ML estimates for materials that may not exist

Ag2HgBe3Ga2S8 [#1], point defect N_S
functional: ML-hybrid DFT (HSE06)
remark: further charges may be stable
transition level above valence band (0/-1): 0.35 eV

rhombohedral SmOF, point defect Pm_Sm
functional: ML-r²SCAN with HSE06 band edges
remark: further charges may be stable; 4f levels left out
transition level above valence band (0/-1): 5.86 eV

Cu2SiS3 [#36], point defect Mg_Si
functional: ML-r²SCAN with HSE06 band edges
remark: further charges may be stable
transition level above valence band (0/-1): 0.11 eV

ordered Mg0.125Zn0.875O [#8], point defect Li_Mg
functional: ML-DD-RSH-CAM
remark: further charges may be stable
transition level above valence band (0/-1): 1.49 eV

C15H18Br3ClO3 [#5], point defect V_O
functional: ML-DD-RSH-CAM
remark: further charges may be stable
transition level above valence band (0/-1): 5.63 eV

SrF2 [#225], point defect V_Sr
functional: ML-r²SCAN with HSE06 band edges
remark: further charges may be stable
transition level above valence band (0/-1): 1.97 eV

AgBi2InS5 [#36], point defect In_Bi
functional: ML-r²SCAN with HSE06 band edges
remark: further charges may be stable
transition level above valence band (0/-1): 1.00 eV

B2HfO5 [#2], point defect Be_B
functional: ML-r²SCAN with HSE06 band edges
remark: further charges may be stable
transition level above valence band (0/-1): 1.42 eV

Al2GeO5 [Pnnm], interstitial O
functional: ML-r²SCAN with HSE06 band edges
remark: further charges may be stable
transition level above valence band (0/-1): 2.62 eV

Al2SiO5 [#62], point defect Zn_Al
functional: ML-r²SCAN with HSE06 band edges
remark: further charges may be stable
transition level above valence band (0/-1): 2.08 eV

CdMoTeO6 [P-421m], Mo on Te's site
functional: ML-DD-RSH-CAM
remark: further charges may be stable
transition level above valence band (0/-1): 3.75 eV

YSc2In3Se6 [#12], point defect Ta_Se
functional: ML-DD-RSH-CAM
remark: further charges may be stable
transition level above valence band (0/-1): 0.20 eV

ZnAs2 [P43212], Si on As's site
functional: ML-r²SCAN with HSE06 band edges
remark: further charges may be stable
transition level above valence band (0/-1): 0.40 eV

AlN [#186], point defect Al_N
functional: ML-r²SCAN with HSE06 band edges
remark: further charges may be stable
transition level above valence band (0/-1): 4.04 eV

GeSi7 [P-43m], Ga on Ge's site
functional: ML-DD-RSH-CAM
remark: further charges may be stable
transition level above valence band (0/-1): 0.03 eV

YB12H12 [C2/c], Y on B's site
functional: ML-r²SCAN with HSE06 band edges
remark: further charges may be stable
transition level above valence band (0/-1): 1.63 eV